These calculated values have been blurred a little, so none is exact

Within approximate hybrid DFT (HSE06), P on Si's site next to Y on Hf's site in HfSiO4 [I41/amd] is found to have an E_bind (neutral defects, positive = bound) of 6.43 eV.
Interstitial O in monoclinic HfO2 [P21/c] was studied in approximate hybrid DFT (HSE06), where its (0/2−) thermodynamic transition level above the valence band edge equals 2.92 eV.
Within approximate hybrid DFT (HSE06), a substitutional tin dopant complexed with lithium at an interstitial site in diamond-cubic germanium is found to have an E_bind (neutral defects, positive = bound) of -0.03 eV.
A lanthanum-for-hafnium substitution complexed with a tantalum-for-hafnium substitution in ordered Hf0.5Zr0.5O2 [Pc, #7] (an ordered alloy) was studied in approximate hybrid DFT (HSE06), where its E_bind (La(Hf)^{-} + Ta(Hf)^{+} -> (La(Hf)-Ta(Hf))^{0}, positive = bound) equals 0.48 eV.
Within approximate DFT (r2SCAN), Si(i) diffusion in wurtzite zinc(II) oxide [P6_3mc, #186] (q = +4) is found to have a migration barrier in the (0 0 1) plane of 2.19 eV.
Within approximate hybrid DFT (HSE06), As on Si's site next to F on O's site in α-quartz SiO2 [P3221] is found to have a (0/2−) thermodynamic transition level below the conduction band edge of 1.12 eV.
Within approximate DFT (r2SCAN), W migration by the interstitial mechanism in AlN [P63mc] (wurtzite, charge +2, unpaired electrons: 2) is found to have a migration barrier in the (0 0 1) plane of 1.4 eV.
Within approximate hybrid DFT (HSE06), O on C's site next to Ti on Si's site in 4H-SiC [P63mc] is found to have an E_bind (O(C)^{0} + Ti(Si)^{0} -> (O(C)-Ti(Si))^{0}, positive = bound) of 1.86 eV.